Values estimated by a neural network for real and hypothetical materials.

Calculations on the ZrN(100)–ML Bi2Te3 interface with ML-r²SCAN+rVV10 with HSE06 band edges (remark: this method failed a lab check) yield an electron barrier of -0.89 eV. With ML-r2SCAN meta-GGA, we obtain for BaZnSb2O5 (space group P21/c) an electronic permittivity of 4.04. Calculations on a cubic MgCu2(100) contact to hexagonal Ba4Ta2O9(0001) with ML-r²SCAN+rVV10 with HSE06 band edges (remark: this method failed a lab check) yield an electron barrier of 1.82 eV. With ML-HSE06 + SOC, we obtain for the Al0.75In0.25Sb/ZnTe heterojunction, coherently strained to (110)-oriented GaSb (remark: this method failed a lab check) a hole barrier from the first layer into the second of 0.65 eV.